Surrogate-model predictions

wurtzite beryllium monoxide (P6_3mc, #186), W–Cr defect pair (W_Be–Cr_i) by estimated HSE06 (remark: shallow levels aren't counted) => transition level above valence band (+3/+2) 3.32 eV
gold, Au-vacancy-assisted migration of Au-site Ga by ML-r2SCAN => migration barrier 0.62 eV
HfZrO4 (Pc), Ga on Zr's site next to Re on Hf's site, an ordered alloy by estimated HSE06 => binding energy (positive if they attract) (Ga_Zr(-1) + Re_Hf(+2) → Ga_Zr–Re_Hf(+1)) 0.57 eV
cubic calcium difluoride, S–Na defect pair (S_F–Na_i) by ML-predicted HSE06 => binding energy (positive if they attract) (S_F(+1) + Na_i(+1) → S_F–Na_i(+2)) -0.11 eV
indium monophosphide, migration of the Ti interstitial, q = +1 by estimated r2SCAN => migration barrier 1.27 eV
rhombohedral lithium metatantalate, O-vacancy-assisted migration of O-site S, q = 0 by ML-HSE06 => migration barrier 3.56 eV
diamond (carbon), N–Co defect pair (N_C–Co_i) by ML-HSE06 => binding energy (positive if they attract) (Fermi level at the conduction band's bottom) 2.1 eV
wurtzite GaN (P63mc), interstitial Cl next to interstitial Cu by ML-estimated HSE06 => binding energy (positive if they attract) (Cl_i(-1) + Cu_i(+1) → Cl_i–Cu_i(0)) 1.06 eV
zinc monoxide, C–H defect pair (C_O–H_i) by surrogate HSE06 => binding energy (positive if they attract) (C_O(+2) + H_i(+1) → C_O–H_i(+3)) -0.4 eV
zinc monoselenide, migration of the Sn interstitial, q = 0 by estimated HSE06 => migration barrier 0.73 eV
HfO2 (Pca21), C on Hf's site next to interstitial vanadium (V, which isn't a vacancy) by estimated HSE06 => binding energy (positive if they attract) (C_Hf(+2) + vanadium_i(+3) → C_Hf–vanadium_i(+5)) 1.1 eV
hexagonal germanium(IV) oxide, Be–Te defect pair (Be_Ge–Te_O) by surrogate HSE06 => binding energy (positive if they attract) (Be_Ge(0) + Te_O(0) → Be_Ge–Te_O(0)) 3.71 eV
monoclinic gallium sesquioxide, Li–O defect pair (Li_Ga–O_i) by ML-predicted HSE06 (remark: shallow levels aren't counted) => transition level above valence band (+2/+1) 0.85 eV
c-diindium trioxide, Ta–Co defect pair (Ta_In–Co_i) by ML-predicted HSE06 (remark: shallow levels aren't counted) => transition level above valence band (+4/+3) 1.27 eV
zinc-blende ZnS, Zn-vacancy-assisted migration of Zn-site Li, q = -3 by ML-estimated HSE06 => migration barrier 1.17 eV
HfSiO4 (I41/amd), Fe migration by the interstitial mechanism, zircon-type, charge +2 by ML-predicted HSE06 => migration barrier 0.67 eV
BN (F-43m), Ti on B's site next to interstitial Co by ML-HSE06 => binding energy (positive if they attract) (Ti_B(-1) + Co_i(0) → Ti_B–Co_i(-1)) 1.87 eV
sinoite (disilicon dinitride oxide), Mg–Cr defect pair (Mg_Si–Cr_i) by ML-HSE06 (remark: shallow levels aren't counted) => transition level above valence band (+1/0) 1.23 eV
zinc-blende Si0.5Ge0.5 (F-43m, #216), Bi–P defect pair (Bi_Si–P_Ge), atomically ordered alloy by ML-HSE06 => binding energy (positive if they attract) (Fermi level at the conduction band's bottom) 0.94 eV
anatase (titanium(IV) oxide), Hf–Sc defect pair (Hf_Ti–Sc_Ti) by ML-estimated HSE06 => binding energy (positive if they attract) (Hf_Ti(0) + Sc_Ti(-1) → Hf_Ti–Sc_Ti(-1)) -0.05 eV
elemental silicon, As substitutional paired with a vanadium interstitial by estimated HSE06 => binding energy (positive if they attract) (As_Si(+1) + vanadium_i(0) → As_Si–vanadium_i(+1)) 0.16 eV
alpha-quartz silicon(IV) oxide, vacancy–K defect pair (v_Si–K_i) by surrogate HSE06 => binding energy (positive if they attract) (v_Si(-1) + K_i(+1) → v_Si–K_i(0)) 3.41 eV
zinc-blende AlAs (F-43m), Na on Al's site next to interstitial Na by ML-predicted HSE06 (remark: shallow levels aren't counted) => transition level above valence band (0/-1) 0.39 eV
aluminium nitride, K–Na defect pair (K_Al–Na_Al) by ML-estimated HSE06 => binding energy (positive if they attract) (between neutral defects) 1.71 eV
molybdenite (moly disulfide) (P6_3/mmc, #194), La–C defect pair (La_Mo–C_i) by ML-HSE06 (remark: shallow levels aren't counted) => transition level above valence band (+1/0) 0.87 eV
zinc-blende CdTe (F-43m), C on Te's site next to Ga on Cd's site by surrogate HSE06 => binding energy (positive if they attract) (C_Te(0) + Ga_Cd(+1) → C_Te–Ga_Cd(+1)) 0.2 eV
ZrSiO4 (I41/amd), Ta migration by the interstitial mechanism, zircon-type, charge +5 by estimated r2SCAN => migration barrier 1.13 eV
zinc telluride, Mg–P defect pair (Mg_Zn–P_Te) by ML-predicted HSE06 => binding energy (positive if they attract) (Fermi level at the valence band's top) 0.27 eV
magnesium monoxide, O-vacancy-assisted migration of O-site Se, q = +2 by estimated r2SCAN => migration barrier 2.75 eV
4H-SiC (P63mc), B on Si's site next to Cu on C's site by surrogate HSE06 => binding energy (positive if they attract) (Fermi level at the conduction band's bottom) -0.58 eV
rhombohedral perovskite lanthanum aluminium oxide, Ni–Sr defect pair (Ni_La–Sr_La) by surrogate HSE06 => binding energy (positive if they attract) (between neutral defects) 0.68 eV
baddeleyite (zirconium(IV) oxide), C–Y defect pair (C_Zr–Y_Zr) by ML-estimated HSE06 => binding energy (positive if they attract) (Fermi level at the host's own trapped hole's level) 0.84 eV